Compound & Functional & Remark & Predicted Tauc bandgap E$_g$ [eV] \\
\hline
amorphous Ga58Al23Y19 oxynitride with 50% N & ML-r2SCAN with HSE06's shift & a learned potential made the glass; this method failed a lab check & 3.24 \\
a-GeSbTe (atomic ratio Ge:Sb:Te = 35:46:19) & ML-r2SCAN with HSE06's shift & a learned potential made the glass; this method failed a lab check & 0.27 \\
a-Al–Hf–O–N (22.1 at.% Al, 16.7 at.% Hf, 50.8 at.% O and 10.4 at.% N) & ML-r2SCAN with HSE06's shift & a learned potential made the glass; this method failed a lab check & 4.49 \\
a-Ta$_{19.1}$Si$_{6.2}$Nb$_{4.1}$O$_{70.5}$ & ML-r2SCAN with HSE06's shift & a learned potential made the glass; this method failed a lab check & 4.59 \\
a-Si$_{26.7}$B$_{4.2}$Sc$_{3.8}$O$_{65.3}$ & ML-r2SCAN with HSE06's shift & a learned potential made the glass; this method failed a lab check & 6.59 \\
amorphous K18S43Te39 & ML-r2SCAN with HSE06's shift & a learned potential made the glass; this method failed a lab check & 1.05 \\
a-Si–B–O–N (25.5 at.% Si, 15.6 at.% B, 27.7 at.% O and 31.2 at.% N) & ML-r2SCAN with HSE06's shift & a learned potential made the glass; this method failed a lab check & 4.96 \\
a-GaGeTeSe (atomic ratio Ga:Ge:Te:Se = 20:6:40:34) & ML-r2SCAN with HSE06's shift & a learned potential made the glass; this method failed a lab check & 0.84 \\
a-Al–Si–Y–O–N (22.2 at.% Al, 12.3 at.% Si, 6.6 at.% Y, 41.2 at.% O and 17.7 at.% N) & ML-r2SCAN with HSE06's shift & a learned potential made the glass; this method failed a lab check & 4.92 \\
amorphous La16Sb7S65Te12 & ML-r2SCAN with HSE06's shift & a learned potential made the glass; this method failed a lab check & 1.62 \\
amorphous Ge35S45Se20 & ML-r2SCAN with HSE06's shift & a learned potential made the glass; this method failed a lab check & 1.91 \\
a-GeSiSe (atomic ratio Ge:Si:Se = 21:20:59) & ML-r2SCAN with HSE06's shift & a learned potential made the glass; this method failed a lab check & 1.69 \\
a-Hf$_{17.3}$Ta$_{8.3}$Al$_{7.6}$O$_{66.8}$ & ML-r2SCAN with HSE06's shift & a learned potential made the glass; this method failed a lab check & 4.99 \\
a-Si$_{23.2}$Ti$_{5.8}$B$_{5.1}$O$_{65.8}$ & ML-r2SCAN with HSE06's shift & a learned potential made the glass; this method failed a lab check & 5.04 \\
amorphous As52Se37S11 & ML-r2SCAN with HSE06's shift & a learned potential made the glass; this method failed a lab check & 1.46 \\
amorphous Al52Si35B13 oxide & ML-r2SCAN with HSE06's shift & a learned potential made the glass; this method failed a lab check & 6.36 \\